Values estimated by a neural network for possibly hypothetical materials

CoMnO8Rh2 (Cmmm, #65); ML-r²SCAN+U; transverse contraction ratio 0.313
Ca3O7Sn2 (Cmc21, #36); ML-DFT (r2SCAN); transverse contraction ratio 0.286
Cs4Sb21I (Cmcm); ML-r²SCAN+rVV10; transverse contraction ratio 0.257
In3NiTi4 (I4/mmm, #139); ML-DFT (r2SCAN); transverse contraction ratio 0.286
Na4O14TeW3 (Pca21, #29); ML-DFT (r2SCAN); transverse contraction ratio 0.227
YScTi5Pd3Rh (Cmmm); ML-DFT (r2SCAN); transverse contraction ratio 0.342
Ba4InZn3 (Pmm2, #25); ML-DFT (r2SCAN); transverse contraction ratio 0.316
Ca3CsS8Y3 (R-3m, #166); ML-DFT (r2SCAN); transverse contraction ratio 0.240
BeFe2NiSc4 (R-3m, #166); ML-DFT (r2SCAN); transverse contraction ratio 0.288
Mg6Cu3Ir4 (Cmcm); ML-DFT (r2SCAN); transverse contraction ratio 0.306
Y2Ni2Ga (Immm); ML-DFT (r2SCAN); transverse contraction ratio 0.330
CrLa6NbPd9Zn9 (C2/m, #12); ML-DFT (r2SCAN); transverse contraction ratio 0.377
BaLiTe2 (I4/mmm, #139); ML-r²SCAN+rVV10; transverse contraction ratio 0.256
AlCuGa (C2/m, #12); ML-DFT (r2SCAN); transverse contraction ratio 0.308
CaY3P4 (I4/mmm); ML-DFT (r2SCAN); transverse contraction ratio 0.253
CaKLiO2 (C2/m, #12); ML-r²SCAN+U; transverse contraction ratio 0.291
Ag2LaY (P4/mmm, #123); ML-DFT (r2SCAN); transverse contraction ratio 0.344
Cr2NbO10Pb (P-1, #2); ML-DFT (r2SCAN); transverse contraction ratio 0.234
N5NbNi4 (P4/mmm, #123); ML-DFT (r2SCAN); transverse contraction ratio 0.314
Sn3Ta4 (I4/mmm, #139); ML-DFT (r2SCAN); transverse contraction ratio 0.287
BaSrIrAu (R3m); ML-r²SCAN+rVV10; transverse contraction ratio 0.331
BeCaLaO6Ta (Pc, #7); ML-DFT (r2SCAN); transverse contraction ratio 0.273
Ba2In3Mg3Pd4Sr2 (P-421m, #113); ML-DFT (r2SCAN); transverse contraction ratio 0.337
Al2Ba3Nb4 (C2/m, #12); ML-DFT (r2SCAN); transverse contraction ratio 0.313
Ta2V4CoP6Pd2O31 (P-1); ML-r²SCAN+U; transverse contraction ratio 0.302
LiSmGeO4 (Pnma); ML-DFT (r2SCAN); transverse contraction ratio 0.291
Ca2GaSn (Amm2, #38); ML-DFT (r2SCAN); transverse contraction ratio 0.199
GaP2Pd7 (I4/mmm, #139); ML-DFT (r2SCAN); transverse contraction ratio 0.369
Ga4MgS7 (Pc); ML-DFT (r2SCAN); transverse contraction ratio 0.253
NbBe2 (Fd-3m); ML-DFT (r2SCAN); transverse contraction ratio 0.207
NbPdY (Pnma); ML-DFT (r2SCAN); transverse contraction ratio 0.357
MgAl2SiC3 (Pmmn); ML-DFT (r2SCAN); transverse contraction ratio 0.194